ML-DFT-PBEsol predicts that Nb8Tc2C2Se6N3(101) (No. 12) has a work function Φ of 4.32 eV.
ML-DFT-r2SCAN predicts that Sc4Ir3Ga(101) (No. 139) has a work function Φ of 3.63 eV.